Values estimated by a neural network (not first-principles results)

ML-r2SCAN predicts that NpPSe [P2₁/m, #11] has a free-carrier plasma frequency of 1.1 eV.

ML-r2SCAN predicts that LiCr2Co3Rh12 [P-6m2] has a free-carrier plasma frequency of 4.0 eV.

ML-r2SCAN predicts that CuSc₆S₄ [Cmcm, #63] has a free-carrier plasma frequency of 2.5 eV.

ML-r2SCAN gives InZrTi2 [P4mm] a free-carrier plasma frequency of 2.7 eV.

ML-r2SCAN predicts that Ba₃Pd₃Ga [Cmcm, #63] has a free-carrier plasma frequency of 2.4 eV.

ML-r2SCAN gives Ca₄NiAu [C2/c, #15] a free-carrier plasma frequency of 2.8 eV.

ML-r2SCAN gives La₂Mg₄RhPd [Amm2, #38] a free-carrier plasma frequency of 3.1 eV.

ML-r2SCAN gives ZrTi3Cu3Sn6 [I4/m] a free-carrier plasma frequency of 2.7 eV.

ML-r2SCAN gives MgLa₂Fe [P4mm, #99] a free-carrier plasma frequency of 2.8 eV.

ML-r2SCAN predicts that MgZr2Ga6Pd [P21/c] has a free-carrier plasma frequency of 3.3 eV.

ML-r2SCAN predicts that Sc₆AgS₂ [Pnma, #62] has a free-carrier plasma frequency of 1.7 eV.

ML-r2SCAN predicts that Y₂AgSn [Amm2, #38] has a free-carrier plasma frequency of 2.7 eV.